Machine-learning estimates, not calculations

Calculations on cubic LaMg(110) on an orthorhombic Hf3AlN(001) substrate with ML-predicted r2SCAN+rVV10 yield a work of separation of 2.17 J/m². With ML-predicted r2SCAN+rVV10, we obtain for cubic PtSn2(111) on a cubic zinc selenide (111)B substrate (remark: this method failed a lab check: work of separation) a work of separation of 0.89 J/m². Calculations on tetragonal titanium diantimonide (110) on a hexagonal beryllium oxide (11-20) substrate with ML-predicted r2SCAN+rVV10 (remark: this method failed a lab check: work of separation) yield a work of separation of 0.31 J/m². Calculations on orthorhombic hafnium pentatelluride (010) on an AlB2-type yttrium disilicide (11-20) substrate with ML-predicted r2SCAN+rVV10 yield a work of separation of 0.45 J/m². With ML-predicted r2SCAN+rVV10, we obtain for trigonal hafnium diselenide (0001) on a rhombohedral RbTmO2(10-11) substrate a work of separation of 0.32 J/m². With ML-predicted r2SCAN+rVV10, we obtain for C49 zirconium disilicide (001) on a fcc nickel(111) substrate a work of separation of 3.88 J/m². Calculations on rhombohedral bismuth(0001) on an AuCu3-type TmIn3(100) substrate with ML-predicted r2SCAN+rVV10 yield a work of separation of 0.94 J/m². Calculations on Ta(110) on KTaO3(110) (cubic perovskite structure) with ML-predicted r2SCAN+rVV10 (remark: this method failed a lab check: a work of adhesion's change between two substrates) yield a work of separation of 1.86 J/m². With ML-predicted r2SCAN+rVV10, we obtain for cubic SrMg(110) on a monoclinic gallium oxide (100) substrate (remark: this method failed a lab check: work of separation) a work of separation of 1.21 J/m². Calculations on Pm-3m MgPd(100) on R-3m Ca2PI(10-14) with ML-predicted r2SCAN+rVV10 (remark: this method failed a lab check: work of separation) yield a work of separation of 1.61 J/m². With ML-predicted r2SCAN+rVV10, we obtain for C2/m Pt3Si(11-1) on Fm-3m HgF2(110) (remark: this method failed a lab check: work of separation) a work of separation of 2.07 J/m². With ML-predicted r2SCAN+rVV10, we obtain for P63/mmc Zr(0001) on Fd-3m LaRu2(100) a work of separation of 4.02 J/m². With ML-predicted r2SCAN+rVV10, we obtain for Pm-3m NdCd(110) on Fm-3m RbF(100) (remark: this method failed a lab check: work of separation) a work of separation of 0.46 J/m². With ML-predicted r2SCAN+rVV10, we obtain for cubic SrHg(110) on a cubic indium antimonide (110) substrate (remark: this method failed a lab check: work of separation) a work of separation of 1.14 J/m². Calculations on rock-salt thorium monoselenide (100) on a rhombohedral bismuth selenide (0001) substrate with ML-predicted r2SCAN+rVV10 (remark: this method failed a lab check: work of separation) yield a work of separation of 1.22 J/m². Calculations on bcc molybdenum(100) on a cubic lead telluride (111) substrate with ML-predicted r2SCAN+rVV10 (remark: this method failed a lab check: work of separation) yield a work of separation of 2.45 J/m². With ML-predicted r2SCAN+rVV10, we obtain for hexagonal niobium nitride (10-11) on an orthorhombic YGe3(010) substrate a work of separation of 3.36 J/m². Calculations on tetragonal PdHg(110) on a hexagonal holmium(10-10) substrate with ML-predicted r2SCAN+rVV10 yield a work of separation of 2.89 J/m². Calculations on orthorhombic chrome carbide (001) on a tetragonal zinc cyanamide (100) substrate with ML-predicted r2SCAN+rVV10 (remark: this method failed a lab check: work of separation) yield a work of separation of 1.47 J/m². With ML-predicted r2SCAN+rVV10, we obtain for P63/mmc Hf(0001) on Pnma SrRuO3(100) a work of separation of 4.61 J/m². Calculations on orthorhombic barium zinc fluoride (010) on a cubic barium zirconate (100) substrate with ML-predicted r2SCAN+rVV10 yield a work of separation of 1.04 J/m². With ML-predicted r2SCAN+rVV10, we obtain for bcc radium(110) on a monoclinic vanadium pentoxide (001) substrate (remark: this method failed a lab check: work of separation) a work of separation of 3.43 J/m². With ML-predicted r2SCAN+rVV10, we obtain for FeB-type zirconium monogermanide (110) on an antiperovskite K3OI(100) substrate (remark: this method failed a lab check: work of separation) a work of separation of 1.72 J/m². With ML-predicted r2SCAN+rVV10, we obtain for cubic Nb3Pt(110) on a hexagonal zinc(10-10) substrate a work of separation of 3.55 J/m².